Machine-learning estimates, not calculations

With ML-estimated HSE06, we obtain for the Cl interstitial and an extra N atom between lattice sites on neighbouring sites in 4H-SiC (space group P63mc) (remark: shallow levels aren't counted) a thermodynamic charge transition level (+1/0) from the valence band of 0.99 eV.

With ML-estimated HSE06, we obtain for a complex of tin substituting for gallium and a nitrogen interstitial in zinc-blende GaP (remark: shallow levels aren't counted) a ε(+1/0) − E_V of 0.51 eV.

With ML-HSE06, we obtain for the W_Al substitutional defect as a nearest neighbour of a single H interstitial in wurtzite AlN (remark: shallow levels aren't counted) a transition level above valence band (+4/+2) of 0.98 eV.

With ML-HSE06, we obtain for a complex of Cu substituting for Ga and Mg substituting for Ga in cubic GaAs (remark: shallow levels aren't counted) a transition level above valence band (-2/-3) of 0.86 eV.

With ML-HSE06, we obtain for the C_Ga-Co_i pair in wurtzite GaN (remark: shallow levels aren't counted) an energy of the +3/+2 transition above the valence band top of 1.01 eV.

With ML-HSE06, we obtain for Be on Al's site next to N on O's site in α-Al2O3 (remark: shallow levels aren't counted) a transition level for +3/+2 relative to the VBM of 0.86 eV.

Calculations on a complex of niobium on the lanthanum site and phosphorus substituting for lanthanum in hexagonal La2O3 with ML-estimated HSE06 (remark: shallow levels aren't counted) yield a transition level above valence band (+2/+1) of 3.7 eV.

Calculations on a Ga_i interstitial beside arsenic on the oxygen site in β-Ga2O3 with ML-HSE06 (remark: shallow levels aren't counted) yield a transition level for +2/0 relative to the VBM of 4 eV.